1. trirutile-type Al2TeO6, neutral O vacancy, O-rich conditions: ML-DFT (r2SCAN) defect formation enthalpy ΔH_f 3.3 eV
2. Ni5Rh2Pt2 (space group C2/m), (100) surface: ML-DFT (r2SCAN) work function 4.8 eV